None of the values below was calculated or measured; each is a machine-learned estimate of what the named method would yield. Some random noise has been added.

We report the estimated DFT (r2SCAN) separation energy per unit area (after relaxation, impurity kept on the side that minimizes the energy) for the Cu (001)/Sr-terminated cubic perovskite-type SrMoO<sub>3</sub> (001) boundary decorated with H at a dose of 8.9e14 cm^-2 (remark: not checked against measurements) as 1.0 J m-2.
Question: For interstitial Zn at the interface between Au and Si (110) (remark: an idealized interface), what is the segregation energy (final minus initial energy as the dopant leaves the semiconductor interior for the best interface site) in estimated DFT (r2SCAN)? Answer: -2.9 eV.
In the estimated DFT (r2SCAN) description of a single Zr interstitial at the buried interface of TaNi<sub>2</sub>Ga (relaxed from COD 1522471)-covered Si (110) (remark: an idealized interface), the interface segregation energy is -2.7 eV.
What does estimated DFT (r2SCAN) give for the segregation energy (final minus initial energy as the dopant leaves the semiconductor interior for the best interface site) of a single Fe interstitial at the Pt<sub>7</sub>Cu/Si (110) interface (remark: an idealized interface)? about -1.9 eV.
With the estimated DFT (r2SCAN) functional, the segregation energy (best interface site versus semiconductor bulk, negative values favour pile-up) for a-Ga<sub>2</sub>O<sub>3</sub> on Ge (001) with a single O interstitial at the interface (remark: an idealized interface; a learned potential made the glass) works out to -2.7 eV.
If you need the trapping energy (energy released when the neutral cluster binds one more neutral interstitial) for the Sn2V cluster in diamond cubic Si (Fd-3m) after capturing a single Pd interstitial, estimated hybrid DFT (HSE06) gives 2.52 eV.
Next is molybdenum disilicide-type MoSi<sub>2</sub> (001) covered first with Al at a coverage of 1/3 ML and then with TiN (001) (remark: this method has passed no lab check, and failed one on pairs that react), where estimated r2SCAN+rVV10 puts the relaxed separation energy per unit area at about 1.79 J m-2.
What does estimated hybrid DFT (HSE06) give for the vacancy-dopant cluster binding energy (amount by which the neutral cluster lies below all its isolated neutral parts) of a vacancy with one Se and three As on neighbouring lattice sites in diamond cubic Si (Fd-3m)? 7.9 eV.
Estimated hybrid DFT (HSE06) | Co_Ga-Si_As in CuAu-I ordered In0.5Ga0.5As (P-4m2, an ordered alloy) | binding energy (positive if they attract) (between neutral defects) | about 0.4 eV
Estimated DFT (r2SCAN) | the NbRh<sub>3</sub> (relaxed from COD 1539040)/Si (001) interface with In on the Si sublattice (remark: an idealized interface) | segregation energy per dopant atom | -2.3 eV
[estimated hybrid DFT (HSE06)] The cumulative binding energy for a cluster of three Se and one Ga substituted next to a vacancy in diamond-cubic Ge (remark: all defects neutral) is about 6.6 eV.
Applied to YTe on SiGe (110) with an interstitial Mo atom at the interface (remark: an idealized interface), estimated DFT (r2SCAN) gives the interfacial segregation energy (energy at the preferred interface site, taking the semiconductor interior as zero) as -1.2 eV.
Within the estimated DFT (r2SCAN) approximation, the segregation energy for an extra Ta atom between lattice sites at the YB<sub>12</sub>/Si (110) interface (remark: an idealized interface) takes the value about -2.2 eV.
This section concerns Ni (001) on Mg-terminated cubic perovskite-type KMgF<sub>3</sub> (001) with 1.1e15 atoms/cm² of B trapped beneath the film (remark: this method failed a lab check: a work of adhesion's change between two substrates), whose separation energy per unit area (after relaxation, impurity kept on the side that minimizes the energy) in estimated r2SCAN+rVV10 is 0.7 J m-2.
